Approximate values from a learned model (not calculations):

When P3̄m1 ThCu₂P₂(0001)/Pnma ZrPtGe(001) is calculated with ML-r2SCAN+rVV10 (remark: this method failed a lab check), the W_sep is 2.13 J m-2. When Fm3̄m LiF(100)/P2/c ScTaO₄(010) is calculated with ML-r2SCAN+rVV10 (remark: this method failed a lab check), the W_sep is 0.75 J m-2. We ran ML-r2SCAN+rVV10 on I4̄ Ti₃Ge(110)/P4₂/nmc ZrO₂(100) (remark: this method failed a lab check) and found that its W_sep is 2.38 J m-2. We ran ML-r2SCAN+rVV10 on P4/nmm PrOI(001)/Pcca BiGaO₃(001) (remark: this method failed a lab check) and found that its W_sep is 0.27 J m-2. We ran ML-r2SCAN+rVV10 on P6/mmm NdGa₂(101̄1)/P6₃/mmc Ru(0001) (remark: this method failed a lab check) and found that its W_sep is 3.40 J m-2. We ran ML-r2SCAN+rVV10 on Fm3̄m Cu(111)/Pm3̄m ZrRh₃(111) (remark: this method failed a lab check) and found that its W_sep is 3.92 J m-2. We ran ML-r2SCAN+rVV10 on Fm3̄m Al(110)/I4̄2d CuGaSe₂(110) (remark: this method failed a lab check) and found that its W_sep is 1.01 J m-2. When R3̄m Ba₃Nb₂O₈(011̄2)/Fm3̄m LiH(100) is calculated with ML-r2SCAN+rVV10 (remark: this method failed a lab check), the W_sep is 0.56 J m-2.